Estimates for ideal, clean interfaces

{"compound": "hexagonal AuSn(10-11)/cubic GaSb(100)", "method": "surrogate r2SCAN+rVV10", "remark": "this method failed a lab check: work of separation", "work of separation [J/m^2]": 1.16}
{"compound": "Pm-3m TiIr3(100) on P4/mmm FePt(001)", "method": "surrogate r2SCAN+rVV10", "work of separation [J/m^2]": 6.81}
{"compound": "tetragonal FePd(101)/tetragonal LaCuOSe(100)", "method": "surrogate r2SCAN+rVV10", "remark": "this method failed a lab check: work of separation", "work of separation [J/m^2]": 1.48}
{"compound": "trigonal Ta2C(10-10)/hexagonal InN(10-10)", "method": "surrogate r2SCAN+rVV10", "remark": "this method failed a lab check: work of separation", "work of separation [J/m^2]": 3.81}